Learned estimates of DFT results for known or invented materials:

1. 6H-SiC (000-1)–Pd2Si interface: ML-r2SCAN with HSE06 band edges (remark: this method failed a lab check) n-type SBH 1.05 eV
2. AlN (0001)–CaBi2 interface: ML-r2SCAN with HSE06 band edges (remark: this method failed a lab check) n-type SBH 2.15 eV
3. ReB2 on 3C-SiC(110): ML-r2SCAN with HSE06 band edges (remark: this method failed a lab check) n-type SBH 0.43 eV
4. W5Si3 on Si(001): ML-r2SCAN with HSE06 band edges (remark: this method failed a lab check) n-type SBH 0.59 eV
5. RhPb on InGaAs2(001): ML-r2SCAN with HSE06 band edges (remark: this method failed a lab check) n-type SBH 0.01 eV
6. diamond (001)–OsO2 interface: ML-r2SCAN with HSE06 band edges (remark: this method failed a lab check) n-type SBH 4.00 eV
7. MoP on 6H-SiC(0001): ML-r2SCAN with HSE06 band edges (remark: this method failed a lab check) n-type SBH 0.63 eV
8. F-terminated diamond (111)–YIn3 interface: ML-r2SCAN with HSE06 band edges (remark: this method failed a lab check) n-type SBH 0.43 eV
9. SiGe (001)–Mo3Ge interface: ML-r2SCAN with HSE06 band edges (remark: this method failed a lab check) n-type SBH 0.68 eV
10. ZnO (0001)–VSi2 interface: ML-r2SCAN with HSE06 band edges (remark: this method failed a lab check) n-type SBH -0.68 eV
11. Si (001)–VPd2 interface, with segregated Bi: ML-r2SCAN with HSE06 band edges (remark: this method failed a lab check) n-type SBH 0.54 eV
12. Ge (110)–Hf3Si2 interface: ML-r2SCAN with HSE06 band edges (remark: this method failed a lab check) n-type SBH 0.50 eV
13. AlN (0001)–VNi2 interface: ML-r2SCAN with HSE06 band edges (remark: this method failed a lab check) n-type SBH 2.93 eV
14. GaSb (110)–PdGa5 interface: ML-r2SCAN with HSE06 band edges (remark: this method failed a lab check) n-type SBH 0.48 eV
15. diamond (111)–Ta2AlC interface: ML-r2SCAN with HSE06 band edges (remark: this method failed a lab check) n-type SBH 4.45 eV
16. Zr2Cu on GaN(10-10): ML-r2SCAN with HSE06 band edges (remark: this method failed a lab check) n-type SBH 0.69 eV
17. Ge (111)–RuB2 interface: ML-r2SCAN with HSE06 band edges (remark: this method failed a lab check) n-type SBH 0.65 eV
18. AlN (000-1)–ScRh3 interface: ML-r2SCAN with HSE06 band edges (remark: this method failed a lab check) n-type SBH 1.58 eV
19. GaN (10-10)–ScCo interface: ML-r2SCAN with HSE06 band edges (remark: this method failed a lab check) n-type SBH 0.64 eV
20. Ga2AsSb (001)–Ni3Ge interface: ML-r2SCAN with HSE06 band edges (remark: this method failed a lab check) n-type SBH 0.17 eV
21. 4H-SiC (0001)–Zr3Ga2 interface: ML-r2SCAN with HSE06 band edges (remark: this method failed a lab check) n-type SBH 0.91 eV
22. Si (110)–IrSn2 interface: ML-r2SCAN with HSE06 band edges (remark: this method failed a lab check) n-type SBH 0.67 eV
23. 4H-SiC (0001)–Co2Si interface: ML-r2SCAN with HSE06 band edges (remark: this method failed a lab check) n-type SBH 1.43 eV
24. Si (001)–Pt3Zn interface: ML-r2SCAN with HSE06 band edges (remark: this method failed a lab check) n-type SBH 0.67 eV